MoSbP (C2/m), (11-1) surface by ML-r2SCAN+rVV10 -> work function 4.79 eV
RuHoB4(001) (Pbam, orthorhombic) by ML-r2SCAN -> work function 3.61 eV
Sn4Sr2SbN3(0001) (P-3c1, trigonal) by ML-r2SCAN -> work function 4.29 eV
Pd3Ag2Te8(20-1) (C2/m, monoclinic) by ML-r2SCAN+rVV10 -> work function 4.95 eV
Al2NbC3(10-17) (R-3m, rhombohedral) by ML-r2SCAN -> work function 4.38 eV
Cu4Gd3(3-2-12) (R-3, rhombohedral) by ML-r2SCAN -> work function 3.21 eV
Ge4S3(01-12) (R-3m, rhombohedral) by ML-r2SCAN+rVV10 -> work function 4.60 eV
In2SnHg(102) (I-42d, tetragonal) by ML-r2SCAN+rVV10 -> work function 4.19 eV
Zr3InS6(0001) (P-31m, trigonal) by ML-r2SCAN -> work function 4.16 eV
V4InTe8(100) (F-43m, cubic) by ML-r2SCAN+rVV10 -> work function 4.89 eV
Rh7Fe3(201) (C2/m, monoclinic) by ML-r2SCAN+rVV10 -> work function 4.67 eV
HfScMn7Si13 (P6/mmm), (21-30) surface by ML-r2SCAN -> work function 4.20 eV